ML-r²SCAN gives triclinic Tl2(IO3)3 [P-1] an average lattice thermal conductivity κL at 300 K without isotope scattering (Boltzmann transport equation, r2SCAN) of 0.68 W/mK. ML-r²SCAN gives triclinic Be4CuAuC2S8 [P-1] (temperature: 300) an average lattice thermal conductivity κL at 300 K without isotope scattering (Boltzmann transport equation, r2SCAN) of 3.3 W/mK. ML-r2SCAN+rVV10 gives triclinic Ca8SnP5Br3 [P-1] an average lattice thermal conductivity κL at 300 K without isotope scattering (Boltzmann transport equation, r2SCAN) of 1.85 W/mK. ML-r2SCAN+U predicts that cubic RaCr2O4 [Fd-3m] (300 K) has a phonon thermal conductivity of the isotopically pure crystal of 8.6 W/mK. ML-r²SCAN predicts that monoclinic CaC2O4 [C2/m] (300 K) has a phonon thermal conductivity of the isotopically pure crystal of 3.8 W/mK. ML-r2SCAN+rVV10 predicts that Sr4Fe2S4I5 [I4/m] (at 300 K) has a phonon thermal conductivity of the isotopically pure crystal of 0.72 W/mK. ML-r²SCAN gives Ca2CdO3 [P3] (temperature: 300) an average lattice thermal conductivity κL at 300 K without isotope scattering (Boltzmann transport equation, r2SCAN) of 7.0 W/mK. ML-r2SCAN+rVV10 predicts that tetragonal NaInGeSiAs4 [I-4] (300 K) has a phonon thermal conductivity of the isotopically pure crystal of 1.91 W/mK. ML-r²SCAN predicts that monoclinic Cs3Zr2Nb3Si6O25 [C2/m] has an average lattice thermal conductivity κL at 300 K without isotope scattering (Boltzmann transport equation, r2SCAN) of 2.23 W/mK. ML-r2SCAN+rVV10 gives monoclinic MnPtS4 [C2/m] (300 K) a phonon thermal conductivity of the isotopically pure crystal of 39 W/mK. ML-r²SCAN gives orthorhombic Cs2HgTe4 [Pnma] an average lattice thermal conductivity κL at 300 K without isotope scattering (Boltzmann transport equation, r2SCAN) of 0.290 W/mK. ML-r²SCAN gives orthorhombic Hf2Mg3V6O22 [Pmm2] (300 K) a phonon thermal conductivity of the isotopically pure crystal of 1.87 W/mK. ML-r2SCAN+rVV10 predicts that Nb3SCl11O4 [P-3m1] (at 300 K) has a phonon thermal conductivity of the isotopically pure crystal of 1.01 W/mK. ML-r²SCAN predicts that triclinic Ga2GeO5 [P-1] (temperature: 300) has an average lattice thermal conductivity κL at 300 K without isotope scattering (Boltzmann transport equation, r2SCAN) of 9.2 W/mK. ML-r²SCAN predicts that B2O3 [Pbcn] (at 300 K) has a phonon thermal conductivity of the isotopically pure crystal of 89 W/mK. ML-r2SCAN+rVV10 gives Cd2AlAsS2 [Pmn21] (at 300 K) a phonon thermal conductivity of the isotopically pure crystal of 6.1 W/mK. ML-r²SCAN gives rhombohedral Na4BiSc3S8 [R-3m] an average lattice thermal conductivity κL at 300 K without isotope scattering (Boltzmann transport equation, r2SCAN) of 2.74 W/mK. ML-r²SCAN gives monoclinic K3AlGe2O7 [C2/c] (300 K) a phonon thermal conductivity of the isotopically pure crystal of 1.38 W/mK. ML-r²SCAN gives triclinic C11H11NO5Zn [P-1] (300 K) a phonon thermal conductivity of the isotopically pure crystal of 1.87 W/mK. ML-r²SCAN predicts that orthorhombic RaThInP3 [Cmcm] (temperature: 300) has an average lattice thermal conductivity κL at 300 K without isotope scattering (Boltzmann transport equation, r2SCAN) of 2.73 W/mK. ML-r2SCAN+rVV10 gives Ba8Sr2In3Sn3Sb3As2 [P-3m1] (at 300 K) a phonon thermal conductivity of the isotopically pure crystal of 0.97 W/mK. ML-r²SCAN predicts that monoclinic BaAlOF3 [P21/c] (300 K) has a phonon thermal conductivity of the isotopically pure crystal of 2.42 W/mK. ML-r2SCAN+rVV10 gives BeAl2Te4 [I-4c2] (at 300 K) a phonon thermal conductivity of the isotopically pure crystal of 12.0 W/mK. ML-r2SCAN+rVV10 gives tetragonal AgScSnSe4 [I-4] (300 K) a phonon thermal conductivity of the isotopically pure crystal of 0.89 W/mK.